Estimates for ideal, clean interfaces

* Y2C3(100) (I-43d) on a Pt(100) (Fm-3m) substrate: ML-estimated r2SCAN+rVV10 ideal work of separation 4.01 J/m^2
* YTaO4(010) with a Sr(111) overlayer: ML-estimated r2SCAN+rVV10 (remark: this method failed a lab check: a work of adhesion's change between two substrates) ideal work of separation 0.87 J/m^2
* Ir3Si(101) (I4/mcm) on a PtSn2(111) (Fm-3m) substrate: ML-estimated r2SCAN+rVV10 ideal work of separation 2.36 J/m^2
* PtCoO2(0001) (R-3m) on a Zn(10-10) (P63/mmc) substrate: ML-estimated r2SCAN+rVV10 ideal work of separation 4.65 J/m^2